Estimated by a model fitted to DFT

{"formula": "ferroelectric orthorhombic HfO2", "case": "N atom occupying an O lattice site complexed with a Sn atom occupying a Hf lattice site (N_O–Sn_Hf)", "xc": "ML-HSE06", "remark": "shallow levels aren't counted", "transition level above valence band (-1/-3) [eV]": 5.02}
{"formula": "3C-SiC", "case": "C antisite on the Si site complexed with a Ti atom occupying a C lattice site (C_Si–Ti_C)", "xc": "ML-HSE06", "remark": "shallow levels aren't counted", "transition level above valence band (+1/0) [eV]": 1.15}
{"formula": "cubic ZnTe", "case": "Al atom occupying a Zn lattice site complexed with a Zr atom occupying a Zn lattice site (Al_Zn–Zr_Zn)", "xc": "ML-predicted HSE06", "remark": "shallow levels aren't counted", "transition level above valence band (+3/+1) [eV]": 0.96}
{"formula": "beta-Si3N4", "sg": "P63/m", "case": "Te on N's site next to interstitial O", "xc": "estimated HSE06", "remark": "shallow levels aren't counted", "transition level above valence band (+1/0) [eV]": 1.95}
{"formula": "α-quartz SiO2", "case": "O-site vacancy complexed with interstitial Na (V_O–Na_i)", "xc": "ML-estimated HSE06", "remark": "shallow levels aren't counted", "transition level above valence band (+1/0) [eV]": 6.03}
{"formula": "monoclinic ZrO2", "sg": "#14", "case": "P atom occupying a Zr lattice site complexed with a Ta atom occupying a Zr lattice site (P_Zr–Ta_Zr)", "xc": "estimated HSE06", "remark": "shallow levels aren't counted", "transition level above valence band (-2/-3) [eV]": 4.95}
{"formula": "wurtzite AlN", "sg": "P63mc", "case": "B on Al's site next to Ta on Al's site", "xc": "ML-HSE06", "remark": "shallow levels aren't counted", "transition level above valence band (+2/+1) [eV]": 3.52}
{"formula": "beta-Ga2O3", "sg": "C2/m", "case": "Re on Ga's site next to Ta on Ga's site", "xc": "surrogate HSE06", "remark": "shallow levels aren't counted", "transition level above valence band (+3/+2) [eV]": 2.69}
{"formula": "wurtzite ZnO", "sg": "P63mc", "case": "interstitial Cu next to interstitial K", "xc": "ML-predicted HSE06", "remark": "shallow levels aren't counted", "transition level above valence band (+3/+2) [eV]": 0.41}
{"formula": "zinc-blende InP", "sg": "#216", "case": "Be atom occupying an In lattice site complexed with interstitial F (Be_In–F_i)", "xc": "ML-estimated HSE06", "remark": "shallow levels aren't counted", "transition level above valence band (0/-1) [eV]": 0.9}
{"formula": "zinc-blende GaSb", "sg": "#216", "case": "Br atom occupying a Sb lattice site complexed with a Sb-site vacancy (Br_Sb–V_Sb)", "xc": "estimated HSE06", "remark": "shallow levels aren't counted", "transition level above valence band (0/-1) [eV]": 0.63}
{"formula": "c-In2O3", "case": "Be atom occupying an In lattice site complexed with a Cd atom occupying an In lattice site (Be_In–Cd_In)", "xc": "ML-estimated HSE06", "remark": "shallow levels aren't counted", "transition level above valence band (0/-1) [eV]": 1.49}
{"formula": "c-BN", "case": "F atom occupying a N lattice site complexed with an In atom occupying a B lattice site (F_N–In_B)", "xc": "ML-estimated HSE06", "remark": "shallow levels aren't counted", "transition level above valence band (+2/+1) [eV]": 2.93}
{"formula": "Si-I", "case": "substitutional Cl complexed with substitutional Se (Cl_Si–Se_Si)", "xc": "ML-predicted HSE06", "remark": "shallow levels aren't counted", "transition level above valence band (+3/+2) [eV]": 0.25}
{"formula": "CuAu-type In0.5Ga0.5As", "case": "O atom occupying an As lattice site complexed with interstitial vanadium, ordered arrangement of the alloy atoms", "xc": "surrogate HSE06", "remark": "shallow levels aren't counted", "transition level above valence band (+2/+1) [eV]": 0.37}
{"formula": "2H-MoS2", "sg": "P63/mmc", "case": "Re on Mo's site next to interstitial Li", "xc": "ML-HSE06", "remark": "shallow levels aren't counted", "transition level above valence band (+1/0) [eV]": 1.38}